Estimated by a model fitted to DFT

Calculations on B on Si's site next to Ta on Si's site in 3C-SiC with surrogate HSE06 yield a Fermi-level-dependent binding energy at the conduction band's bottom of 0.61 eV. With surrogate HSE06, we obtain for the Sn_Ga-C_i complex in wurtzite GaN a fixed-charge binding energy for Sn_Ga(+1) + C_i(-1) → Sn_Ga–C_i(0) of 0.63 eV. Calculations on the Ge_Si-Sr_Si complex in hafnon, HfSiO4 with ML-predicted HSE06 yield a binding energy of the neutral pair of 0.23 eV. Calculations on Lu on the Ca sublattice as a nearest neighbour of F at an interstitial site in cubic CaF2 with surrogate HSE06 yield an energy gain upon Lu_Ca(0) + F_i(-1) → Lu_Ca–F_i(-1) of 0.31 eV. With ML-estimated HSE06, we obtain for Si in place of one Zr atom beside B substituting for Zr in monoclinic ZrO2 (P21/c) a complex binding energy, B_Zr(+1) + Si_Zr(+1) → B_Zr–Si_Zr(+2) of 0.97 eV. Calculations on the 1NN complex of an interstitial H atom with As on the O sublattice in bromellite (BeO) with estimated HSE06 yield a binding energy of the neutral pair of 5.17 eV. With ML-HSE06, we obtain for a single Si atom replacing Zn in the first coordination shell of the Mo-on-Zn substitution in wurtzite ZnO a complex binding energy for total charge +2 of -0.29 eV. Calculations on the nearest-neighbour pair of one Ba atom in place of a host In atom and a vacancy left by a missing Zn atom in InGaZnO4 (P2/m) (an ordered alloy) with ML-predicted HSE06 yield a Fermi-level-dependent binding energy at mid-gap of 0.41 eV. Calculations on the Mg_Al-N_i pair in wurtzite AlN with ML-estimated HSE06 yield a pair binding energy at total charge -2 of -0.37 eV. Calculations on substitutional Li on the Hf sublattice paired with W on the Hf site in HfO2 (Pca21) with ML-HSE06 yield a stabilization energy of the pair in Li_Hf(-3) + W_Hf(+2) → Li_Hf–W_Hf(-1) of 1.52 eV. Calculations on O at an interstitial site and Cl at a site normally held by O on neighbouring sites in bixbyite In2O3 (Ia-3) with ML-HSE06 yield an energy lowering upon pairing, Cl_O(+1) + O_i(-2) → Cl_O–O_i(-1) of 1.32 eV. Calculations on a single H interstitial with Se occupying one O site as its nearest neighbour in rutile (TiO2) with ML-predicted HSE06 yield a complex binding energy, Se_O(0) + H_i(0) → Se_O–H_i(0) of -0.02 eV. Calculations on the Be_i-Mn_i complex in diamond cubic Si (Fd-3m) with ML-HSE06 yield a binding energy (positive if they attract) (between neutral defects) of 0.99 eV. Calculations on the Cu_Ga-N_i pair in zinc-blende GaAs with ML-HSE06 yield a binding energy for all-neutral constituents of 0.97 eV. With ML-HSE06, we obtain for a Li interstitial beside a P_Si substitution in β-Si3N4 (P63/m) a complex binding energy with E_F at the conduction band's bottom of 1.05 eV. With ML-predicted HSE06, we obtain for an Ag atom occupying a Mo site paired with a C_S substitution in bulk 2H-MoS2 an association energy for Ag_Mo(-1) + C_S(-1) → Ag_Mo–C_S(-2) of 0.59 eV.